Task: estimate the ML-r2SCAN+rVV10 with HSE06 band edges result for Te-site F in Ge3Se2Te (P3m1, no. 156) (at the chemical potential limit most favorable to the defect) (remark: further charges may be stable).
Answer: ΔHf (EF = E_VBM + Eg/2) 1.16 eV

Q: What does ML-r2SCAN with HSE06 band edges give for S-site Se in S3Sr (P-42_1m, no. 113) (at the chemical potential limit most favorable to the defect) (remark: further charges may be stable)?
A: The ΔHf (EF = E_VBM + Eg/2) is 0.16 eV.

Q: What does an ML model of the study of a defect (r2SCAN, against HSE06's band edges, with one trapped carrier's self-interaction removed) give for K on Ba's site in Ba2InNbO6 (Fm-3m) (remark: further charges may be stable)?
A: The formation energy of the defect with the Fermi level at mid-gap, under growth conditions that favour it is -0.55 eV.

Task: estimate the ML-r2SCAN with HSE06 band edges result for O-site P in Ca2CuO3 (Cmc2_1, no. 36) (at the chemical potential limit most favorable to the defect) (remark: further charges may be stable).
Answer: ΔHf (EF = E_VBM + Eg/2) 6.39 eV

Task: estimate the ML model of the study of a defect (r2SCAN+rVV10, against HSE06's band edges) result for interstitial H in Ag2CdSiTeSe3 (Cm) (remark: further charges may be stable).
Answer: formation energy of the defect with the Fermi level at mid-gap, under growth conditions that favour it 1.51 eV

Q: What does an ML model of the study of a defect (r2SCAN+rVV10, against HSE06's band edges, with one trapped carrier's self-interaction removed) give for Te-site O in ordered BeTe0.5Se0.5 (I-42d, no. 122) (remark: further charges may be stable)?
A: The formation energy of the defect with the Fermi level at mid-gap, under growth conditions that favour it is 2.68 eV.

Q: What does ML-r2SCAN with HSE06 band edges give for a Tm self-interstitial in RbS2Tm (R-3m, no. 166) (at the chemical potential limit most favorable to the defect) (remark: further charges may be stable)?
A: The ΔHf (EF = E_VBM + Eg/2) is 1.92 eV.

Task: estimate the ML-r2SCAN with HSE06 band edges result for interstitial Se in Mg6Se5S (C2/m) (in the growth that favours it most) (remark: further charges may be stable).
Answer: ΔHf (EF = E_VBM + Eg/2) 2.30 eV

Q: What does an ML model of the study of a defect (r2SCAN, against HSE06's band edges) give for O at an interstitial site in CuS3Ta (P-1, no. 2) (remark: further charges may be stable)?
A: The formation energy of the defect with the Fermi level at mid-gap, under growth conditions that favour it is 1.85 eV.

Task: estimate the ML-r2SCAN with HSE06 band edges result for interstitial Zn in ZnAl2O4 (Fd-3m) (in the growth that favours it most) (remark: further charges may be stable).
Answer: ΔHf (EF = E_VBM + Eg/2) 3.57 eV

Task: estimate the ML model of the study of a defect (r2SCAN, against HSE06's band edges) result for P-site Te in CdP4Si2Zn (I-4, no. 82) (remark: further charges may be stable).
Answer: formation energy of the defect with the Fermi level at mid-gap, under growth conditions that favour it 1.03 eV

Task: estimate the ML-r2SCAN with HSE06 band edges result for O-site F in O8Sr2Ti3 (C2/m, no. 12) (at the chemical potential limit most favorable to the defect) (remark: further charges may be stable).
Answer: ΔHf (EF = E_VBM + Eg/2) -1.34 eV

Q: What does ML-r2SCAN with HSE06 band edges give for O-site Cl in Ba2O16Zr7 (R-3, no. 148) (at the chemical potential limit most favorable to the defect) (remark: further charges may be stable)?
A: The ΔHf (EF = E_VBM + Eg/2) is 1.07 eV.

Q: What does ML-r2SCAN with HSE06 band edges give for N-site P in 3C-AlN (at the chemical potential limit most favorable to the defect) (remark: further charges may be stable)?
A: The ΔHf (EF = E_VBM + Eg/2) is 2.73 eV.

Task: estimate the ML model of the study of a defect (r2SCAN, against HSE06's band edges) result for H at an interstitial site in OZn (Fm-3m, no. 225) (remark: further charges may be stable).
Answer: formation energy of the defect with the Fermi level at mid-gap, under growth conditions that favour it 0.83 eV

Task: estimate the ML-r2SCAN with HSE06 band edges result for Fe on Mg's site in Gd2Mg2O5 (P21/m) (in the growth that favours it most) (remark: further charges may be stable).
Answer: ΔHf (EF = E_VBM + Eg/2) 0.29 eV

Task: estimate the ML model of the study of a defect (r2SCAN, against HSE06's band edges) result for H at an interstitial site in Ba4O10Ti3 (Fmm2, no. 42) (remark: further charges may be stable).
Answer: formation energy of the defect with the Fermi level at mid-gap, under growth conditions that favour it 0.36 eV

Task: estimate the ML-r2SCAN with HSE06 band edges result for the Ru vacancy in Ru2SrTe5 (P-1, no. 2) (at the chemical potential limit most favorable to the defect) (remark: further charges may be stable).
Answer: ΔHf (EF = E_VBM + Eg/2) 0.84 eV

Task: estimate the ML-r2SCAN with HSE06 band edges result for P-site Ge in P2Rh (P2_1/c, no. 14) (at the chemical potential limit most favorable to the defect) (remark: further charges may be stable).
Answer: ΔHf (EF = E_VBM + Eg/2) 0.51 eV

Task: estimate the ML model of the study of a defect (r2SCAN+rVV10, against HSE06's band edges) result for interstitial Be in ScSiTe3 (R-3) (remark: further charges may be stable).
Answer: formation energy of the defect with the Fermi level at mid-gap, under growth conditions that favour it 1.33 eV

Q: What does ML-r2SCAN+rVV10 with HSE06 band edges give for interstitial P in Ga7InP8 (F-43m) (in the growth that favours it most) (remark: further charges may be stable)?
A: The ΔHf (EF = E_VBM + Eg/2) is 3.33 eV.

Task: estimate the ML-r2SCAN+rVV10 with HSE06 band edges result for the Be vacancy in ordered BeTe0.25Se0.75 (P-43m, no. 215) (at the chemical potential limit most favorable to the defect) (remark: further charges may be stable).
Answer: ΔHf (EF = E_VBM + Eg/2) 1.22 eV

Task: estimate the ML model of the study of a defect (r2SCAN, against HSE06's band edges) result for Si on Nb's site in TiNb2O6 (C2/c) (remark: further charges may be stable).
Answer: formation energy of the defect with the Fermi level at mid-gap, under growth conditions that favour it 1.07 eV

Task: estimate the ML-r2SCAN with HSE06 band edges result for S vacancy in Cs5Sc3TaAgS10 (P1) (in the growth that favours it most) (remark: further charges may be stable).
Answer: ΔHf (EF = E_VBM + Eg/2) 2.01 eV

Task: estimate the ML model of the study of a defect (r2SCAN, against HSE06's band edges) result for interstitial Mg in SrNb8O14 (Pbam) (remark: further charges may be stable).
Answer: formation energy of the defect with the Fermi level at mid-gap, under growth conditions that favour it 0.31 eV

Q: What does an ML model of the study of a defect (r2SCAN+rVV10, against HSE06's band edges) give for Mg at an interstitial site in AsIn (P6_3mc, no. 186) (remark: further charges may be stable)?
A: The formation energy of the defect with the Fermi level at mid-gap, under growth conditions that favour it is 0.60 eV.

Task: estimate the ML-r2SCAN with HSE06 band edges result for La-site Nd in La2O4Sn (P2_1, no. 4) (at the chemical potential limit most favorable to the defect) (remark: further charges may be stable).
Answer: ΔHf (EF = E_VBM + Eg/2) 0.04 eV

Task: estimate the ML model of the study of a defect (r2SCAN, against HSE06's band edges, with one trapped carrier's self-interaction removed) result for Zr-site Li in AgO5VZr (C2/c, no. 15) (remark: further charges may be stable).
Answer: formation energy of the defect with the Fermi level at mid-gap, under growth conditions that favour it 1.50 eV

Q: What does ML-r2SCAN+rVV10 with HSE06 band edges give for H at an interstitial site in CdCu2GeTe4 (I-42m, no. 121) (at the chemical potential limit most favorable to the defect) (remark: further charges may be stable)?
A: The ΔHf (EF = E_VBM + Eg/2) is 1.74 eV.

Task: estimate the ML model of the study of a defect (r2SCAN, against HSE06's band edges) result for interstitial Li in Sr2P7I (P213) (remark: further charges may be stable).
Answer: formation energy of the defect with the Fermi level at mid-gap, under growth conditions that favour it 0.76 eV

Task: estimate the ML-r2SCAN with HSE06 band edges result for Sr-site Mg in O8Sr6Ti (Fm-3m, no. 225) (at the chemical potential limit most favorable to the defect) (remark: further charges may be stable).
Answer: ΔHf (EF = E_VBM + Eg/2) 0.65 eV

Q: What does an ML model of the study of a defect (r2SCAN, against HSE06's band edges) give for S at an interstitial site in O7Sr2Ta2 (Cmcm, no. 63) (remark: further charges may be stable)?
A: The formation energy of the defect with the Fermi level at mid-gap, under growth conditions that favour it is 2.29 eV.